Task: estimate the ML-r2SCAN result for Zn2TeO5 (#15).
Answer: estimated VBM–CBM gap 1.91 eV

Q: What does ML-r2SCAN give for YTmGaSi4Au4 (P3m1) (remark: 4f levels left out)?
A: The estimated VBM–CBM gap is 0.00 eV.